Output of a DFT surrogate for known or invented materials

According to ML-r²SCAN+rVV10 with HSE06 band edges, P2/c ScTaO4(110) on F-43m ErNiSb(110) (remark: 4f levels left out) has a band offset VBM(ScTaO₄) − VBM(ErNiSb) of -4.6 eV.
According to ML-r²SCAN+rVV10 with HSE06 band edges, the CrN(100)/AlSb(110) heterointerface has a band offset VBM(CrN) − VBM(AlSb) of -0.6 eV.
At the ML-r²SCAN+rVV10 with HSE06 band edges level, R-3m KLaO2(10-14) on Fm-3m CaF2(111) shows a band offset VBM(KLaO₂) − VBM(CaF₂) of 4.0 eV.
At the ML-r²SCAN+rVV10 with HSE06 band edges level, the Ta₂O₅(100)/Ba₂ZrS₄(001) heterointerface shows a band offset VBM(Ta₂O₅) − VBM(Ba₂ZrS₄) of -2.1 eV.
At the ML-r²SCAN+rVV10 with HSE06 band edges level, the cubic ZnS(110)/AlGaAs₂(100) [zincblende (110)] heterointerface shows a band offset VBM(ZnS) − VBM(AlGaAs₂) of -1.5 eV.
According to ML-r²SCAN+rVV10 with HSE06 band edges, the RbTbS₂(101̄1)/MgS(100) heterointerface (remark: 4f levels left out) has a band offset VBM(RbTbS₂) − VBM(MgS) of 0.0 eV.
At the ML-r²SCAN+rVV10 with HSE06 band edges level, the ZnSe(110)/ScN(100) heterointerface shows a band offset VBM(ZnSe) − VBM(ScN) of -0.5 eV.
According to ML-r²SCAN+rVV10 with HSE06 band edges, the cubic CdS(100)/KAgO(110) heterointerface has a band offset VBM(CdS) − VBM(KAgO) of -0.1 eV.